Machine-learning estimates, not calculations

compound	functional	remark	result
iron(100) on top of strontium zinc oxide (001)	ML-estimated r²SCAN+rVV10	this method failed a lab check: work of separation	interface separation energy 1.93 J/m²
P4/mbm YB4(001) on P63/mmc Cr2AlC(0001)	ML-estimated r²SCAN+rVV10	-	interface separation energy 4.25 J/m²
lithium(110) on top of magnesium diboride (10-10)	ML-estimated r²SCAN+rVV10	-	interface separation energy 2.88 J/m²
cubic germanium telluride (100) on top of Ba3TiS5(001)	ML-estimated r²SCAN+rVV10	-	interface separation energy 0.67 J/m²
CoPt(101) on top of barium sulfide (100)	ML-estimated r²SCAN+rVV10	this method failed a lab check: work of separation	interface separation energy 1.04 J/m²
P-4m2 AlInAs2(100) [zincblende (110)] on Pnma YScO3(001)	ML-estimated r²SCAN+rVV10	-	interface separation energy 1.99 J/m²
Zn3Mo2O9(001) on top of RbTbSe2(10-14)	ML-estimated r²SCAN+rVV10	-	interface separation energy 0.63 J/m²
hafnium diboride (0001) on top of lead telluride (111)	ML-estimated r²SCAN+rVV10	this method failed a lab check: work of separation	interface separation energy 2.57 J/m²
nickel(111)/VSi-ended trivanadium silicide (001) interface	ML-estimated r²SCAN+rVV10	this method has passed no lab check, and failed one on pairs that react	work of interfacial separation per unit area 4.94 J/m²
Nb3Si2(111) on top of FeAl3Si2(100)	ML-estimated r²SCAN+rVV10	-	interface separation energy 3.37 J/m²
Cu2CdSiSe4(010) on top of tin telluride (111)	ML-estimated r²SCAN+rVV10	-	interface separation energy 0.31 J/m²
beryllium(0001)/sodium fluoride (001) interface	ML-estimated r²SCAN+rVV10	this method failed a lab check: a work of adhesion's change between two substrates	work of interfacial separation per unit area 0.31 J/m²
Mo3B2(100) on top of zirconium(10-11)	ML-estimated r²SCAN+rVV10	-	interface separation energy 5.22 J/m²
α-W(111) on top of barium disilicate (100)	ML-estimated r²SCAN+rVV10	this method failed a lab check: work of separation	interface separation energy 0.88 J/m²
Pm-3m ErMg(100) on P-43m Cu3TaTe4(100)	ML-estimated r²SCAN+rVV10	this method failed a lab check: work of separation	interface separation energy 1.93 J/m²
yttrium(0001)/pentatungsten trisilicide (101) interface	ML-estimated r²SCAN+rVV10	this method has passed no lab check, and failed one on pairs that react	work of interfacial separation per unit area 3.55 J/m²
YRh2(100) on top of Li2CeP2(0001)	ML-estimated r²SCAN+rVV10	this method failed a lab check: work of separation	interface separation energy 1.99 J/m²
α-W(110) on top of Ni5Ge3(100)	ML-estimated r²SCAN+rVV10	-	interface separation energy 4.56 J/m²
NbGa3(001) on top of barium ditelluride (101)	ML-estimated r²SCAN+rVV10	this method failed a lab check: work of separation	interface separation energy 1.32 J/m²
I4/mcm SrS2(001) on I41/amd ZrSiO4(110)	ML-estimated r²SCAN+rVV10	-	interface separation energy 0.91 J/m²
TiRu(110) on top of HgCdTe2(112) [zincblende (110)]	ML-estimated r²SCAN+rVV10	this method failed a lab check: work of separation	interface separation energy 2.02 J/m²
InGaAs2(100) [zincblende (110)] on top of aluminum arsenide (110)	ML-estimated r²SCAN+rVV10	-	interface separation energy 1.75 J/m²
platinum manganese (110) on top of indium nitride (11-20)	ML-estimated r²SCAN+rVV10	this method failed a lab check: work of separation	interface separation energy 2.37 J/m²
P63/mcm Zr5Si3(10-10) on P4/nmm ZrSiSe(001)	ML-estimated r²SCAN+rVV10	-	interface separation energy 2.08 J/m²
tungsten diphosphide (010) on top of yttrium nitride (100)	ML-estimated r²SCAN+rVV10	this method failed a lab check: work of separation	interface separation energy 1.05 J/m²
Rh(111) on Zr-ended Zr2SnC(0001) (211 MAX structure)	ML-estimated r²SCAN+rVV10	this method has passed no lab check, and failed one on pairs that react	work of interfacial separation per unit area 5.44 J/m²
Ta2Se(001) on top of ZrW2(100)	ML-estimated r²SCAN+rVV10	-	interface separation energy 1.9 J/m²
tin dioxide (110) on top of silver aluminum telluride (101)	ML-estimated r²SCAN+rVV10	-	interface separation energy 1.29 J/m²
indium monotelluride (110) on top of zinc telluride (100)	ML-estimated r²SCAN+rVV10	this method failed a lab check: work of separation	interface separation energy 0.58 J/m²
P-6m2 LiPd(10-10) on P4/mmm BaNb4O6(001)	ML-estimated r²SCAN+rVV10	-	interface separation energy 2.02 J/m²
Ti3AlC(111) on top of CuAl(001)	ML-estimated r²SCAN+rVV10	-	interface separation energy 3.33 J/m²
ruthenium(10-11) on top of diiron boride (001)	ML-estimated r²SCAN+rVV10	-	interface separation energy 5.27 J/m²